ML estimates for known or invented materials (not simulated directly).

- CaCu2TeO6 [R3]: ML-r2SCAN+U d ln μ/d ln V of the magnetic moment μ 0.1
- Sr3Hf3Ta2Cd3CoO18 [P-1]: ML-r2SCAN+U d ln μ/d ln V of the magnetic moment μ 0.0
- Ba8RuMn2N8 [C2/m]: ML-r2SCAN meta-GGA d ln μ/d ln V of the magnetic moment μ 0.8
- Ir2Ni2Rh [C2/m]: ML-r2SCAN meta-GGA d ln μ/d ln V of the magnetic moment μ 7.5
- Rh7Ni2 [P-3m1]: ML-r2SCAN meta-GGA d ln μ/d ln V of the magnetic moment μ 2.7
- Mn3Si5Ni3Mo [C2/c]: ML-r2SCAN meta-GGA d ln μ/d ln V of the magnetic moment μ 2.0
- TaRu14Cu [P4/mmm]: ML-r2SCAN meta-GGA d ln μ/d ln V of the magnetic moment μ 7.4
- Ca3V2Cr2CuO12 [P-1]: ML-r2SCAN+U d ln μ/d ln V of the magnetic moment μ 0.2
- BaCrIrO6 [P312]: ML-r2SCAN+U d ln μ/d ln V of the magnetic moment μ 0.5
- LaFe3Cr4O12 [Im-3]: ML-r2SCAN+U d ln μ/d ln V of the magnetic moment μ 0.2
- YNi4Ir [F-43m]: ML-r2SCAN meta-GGA d ln μ/d ln V of the magnetic moment μ 1.4
- Lu2Ir2O7 pyrochlore: ML-r2SCAN meta-GGA d ln μ/d ln V of the magnetic moment μ 0.3
- CuPd3S8 [Pm]: ML-r2SCAN meta-GGA d ln μ/d ln V of the magnetic moment μ 2.5
- Co2NiCu5 [R-3m]: ML-r2SCAN meta-GGA d ln μ/d ln V of the magnetic moment μ 0.6
- Ba6NiAu2 [Pnnm]: ML-r2SCAN meta-GGA d ln μ/d ln V of the magnetic moment μ 0.0
- YNiSi [Pnma]: ML-r2SCAN meta-GGA d ln μ/d ln V of the magnetic moment μ 0.9
- Sr2BiFe3O8 [P4/mmm]: ML-r2SCAN+U d ln μ/d ln V of the magnetic moment μ 0.1
- Sm3Fe6Mg5 [Pm-3m]: ML-r2SCAN meta-GGA (remark: 4f moments left out) d ln μ/d ln V of the magnetic moment μ 0.7
- KHf2Ta2Co2Au2 [Pmc2_1]: ML-r2SCAN meta-GGA d ln μ/d ln V of the magnetic moment μ 2.7
- Ag2Fe [R3m]: ML-r2SCAN meta-GGA d ln μ/d ln V of the magnetic moment μ 0.3
- Sm3Eu2YBe26N [C2/m]: ML-r2SCAN meta-GGA (remark: 4f moments left out) d ln μ/d ln V of the magnetic moment μ 0.1
- SrGdRuO6 [P2_1/c]: ML-r2SCAN meta-GGA d ln μ/d ln V of the magnetic moment μ 0.0
- Sc2VAg7Te8Se [Pm]: ML-r2SCAN+rVV10 d ln μ/d ln V of the magnetic moment μ 0.4
- TiZn2Cr4SiSe12 [P4mm]: ML-r2SCAN meta-GGA d ln μ/d ln V of the magnetic moment μ 0.4
- IrPt6Cu [Fm-3m]: ML-r2SCAN meta-GGA d ln μ/d ln V of the magnetic moment μ 7.1
- CuV2Te2O10 [P-1]: ML-r2SCAN meta-GGA d ln μ/d ln V of the magnetic moment μ 0.1
- EuNi2Sb2 [I4/mmm]: ML-r2SCAN meta-GGA d ln μ/d ln V of the magnetic moment μ 0.0
- CaCu2PN [Cmcm]: ML-r2SCAN meta-GGA d ln μ/d ln V of the magnetic moment μ 2.4
- NbIrAu [P2/m]: ML-r2SCAN meta-GGA d ln μ/d ln V of the magnetic moment μ 4.0
- Na2CuO2 [C2/m]: ML-r2SCAN meta-GGA d ln μ/d ln V of the magnetic moment μ 0.1
- BaCr2In4Ni3O14 [P3m1]: ML-r2SCAN meta-GGA d ln μ/d ln V of the magnetic moment μ 0.3